Approximate values: calculated results with some random noise added.

Note that the approximate HSE06 association energy (> 0 is attractive) for neutral defects for a nearest-neighbor Y_Hf–Fᵢ pair in baddeleyite-type HfO₂ (remark: Y_Hf–F_i(0) can rearrange into a lower defect; the host may rearrange around Y_Hf–F_i(0); Y_Hf–F_i can rearrange into a lower defect; the host may rearrange around F_i(0); F_i can rearrange into a lower defect) is 1.05 eV.
In the approximate PBE0 description of a nearest-neighbor In_Hf–Lu_Hf pair in monoclinic HfO₂ (P2₁/c) (remark: the host may rearrange around In_Hf–Lu_Hf(0)), the association energy (> 0 is attractive) for (In_Hf-Lu_Hf) (q = 0) formed from In_Hf (q = 0) + Lu_Hf (q = 0) is 0.99 eV.
The approximate r2SCAN+rVV10 with HSE06 band edges functional places the conduction band offset (film relative to the substrate) for c-BN (110) grown on SrBiO₃ (101̄) at 4.18 eV.
Turning to vacancy-assisted diffusion of substitutional Mg on Zn sites in ZnSe (F4̄3m, zinc-blende, q = -2), the approximate r²SCAN migration barrier in all three dimensions amounts to about 1.51 eV.
